Estimates for ideal, clean interfaces

Task: estimate the ML-predicted r2SCAN+rVV10 result for PdCoO2(0001) on LiZnN(110) (remark: this method failed a lab check: work of separation).
Answer: work of separation per unit area 3.1 J m-2

Task: estimate the ML-predicted r2SCAN+rVV10 result for Au(111) on FeB(110).
Answer: work of separation per unit area 2.3 J m-2

Q: What does ML-predicted r2SCAN+rVV10 give for Co2FeAl(111) on ZnFe2O4(111) (remark: this method failed a lab check: work of separation)?
A: The work of separation per unit area is 1.5 J m-2.

Q: What does ML-predicted r2SCAN+rVV10 give for SiTe2(0001) on Ba3V2O8(0001) (remark: this method failed a lab check: work of separation)?
A: The work of separation per unit area is 0.3 J m-2.

Q: What does ML-predicted r2SCAN+rVV10 give for tetragonal HfO2(101) on Li2Se(111)?
A: The work of separation per unit area is 0.7 J m-2.

Task: estimate the ML-predicted r2SCAN+rVV10 result for BiGaO3(001) on Sr3BiN(100).
Answer: work of separation per unit area 1.4 J m-2

Q: What does ML-predicted r2SCAN+rVV10 give for δ-NbN(100) on PbClF(001) (remark: this method failed a lab check: work of separation)?
A: The work of separation per unit area is 0.6 J m-2.

Task: estimate the ML-predicted r2SCAN+rVV10 result for MgF2(110) with a Zn(0001) overlayer (remark: this method failed a lab check: a work of adhesion's change between two substrates).
Answer: interface separation energy 0.3 J m-2

Task: estimate the ML-predicted r2SCAN+rVV10 result for FePt(001) on cubic GeTe(100) (remark: this method failed a lab check: work of separation).
Answer: work of separation per unit area 2.6 J m-2

Task: estimate the ML-predicted r2SCAN+rVV10 result for TaIr3(100) on NiAl(110).
Answer: work of separation per unit area 4.8 J m-2

Task: estimate the ML-predicted r2SCAN+rVV10 result for WSi2(001) on RbNdO2(0001) (remark: this method failed a lab check: work of separation).
Answer: work of separation per unit area 0.4 J m-2

Q: What does ML-predicted r2SCAN+rVV10 give for TaNi3(010) on YGa2(10-11)?
A: The work of separation per unit area is 3.6 J m-2.

Task: estimate the ML-predicted r2SCAN+rVV10 result for YB6(110) on CuAu(110).
Answer: work of separation per unit area 2.5 J m-2

Task: estimate the ML-predicted r2SCAN+rVV10 result for WO3(001) on Mg2Ge(111).
Answer: work of separation per unit area 1.2 J m-2

Q: What does ML-predicted r2SCAN+rVV10 give for Imma BaPbO3(110) on P-3m1 HfS2(0001)?
A: The work of separation per unit area is 0.2 J m-2.

Q: What does ML-predicted r2SCAN+rVV10 give for TiAlN2(001) [rock salt (100)] on Ba2NF(10-14) (remark: this method failed a lab check: work of separation)?
A: The work of separation per unit area is 1.6 J m-2.

Task: estimate the ML-predicted r2SCAN+rVV10 result for In(001) on SrAu2O4(110) (remark: this method failed a lab check: work of separation).
Answer: work of separation per unit area 2.8 J m-2

Task: estimate the ML-predicted r2SCAN+rVV10 result for W2B(001) on LaCuO3(01-12).
Answer: work of separation per unit area 6.6 J m-2

Q: What does ML-predicted r2SCAN+rVV10 give for HfW2(111) on NbTe4(111)?
A: The work of separation per unit area is 3.5 J m-2.

Task: estimate the ML-predicted r2SCAN+rVV10 result for Ir3Ge7(110) on NiB(010).
Answer: work of separation per unit area 2.3 J m-2

Q: What does ML-predicted r2SCAN+rVV10 give for Ti3O(0001) on TaB2(0001)?
A: The work of separation per unit area is 8 J m-2.